crystal; space group; method; reflectance at a wavelength of 450 nm [%]
Lu2VInN; P-6m2; ML-r²SCAN; 48.8